La$_{0.6}$Sc$_{0.4}$O$_{1.5}$ on 1L-MoTe$_{2}$ | ML-r2SCAN with hybrid band edges (remark: a learned potential made the glass; this method failed a lab check) | electron barrier: 3.09 eV
LuAgSi2Te6 (C2/c), neutral Te vacancy, Te-rich | ML-DFT-HSE06 | formation energy: 1.47 eV
Ag (#194), single germanium impurity atom | ML-DFT-r2SCAN | heat of solution from its element: 0.40 eV
SrCd$_{2}$F$_{6}$ (#162) | ML-r2SCAN+U and HSE06 | static dielectric constant: 6.8
nickel disilicide (110) on top of BaCu$_{2}$S$_{2}$(100), fit 3 | ML-r2SCAN+rVV10 with HSE06 band edges (remark: this method failed a lab check) | electron barrier: 1.33 eV
K$_{2}$PbO$_{3}$ (#63), (110) slab | ML-DFT-r2SCAN | ionization potential: 3.88 eV
K2SiS6O21 (P-3) | ML-DFT-r2SCAN | hole mass: 17.0 m_e
amorphous Al67Si18Y15 oxide | ML-DFT-r2SCAN (remark: a learned potential made the glass) | static dielectric constant: 9.0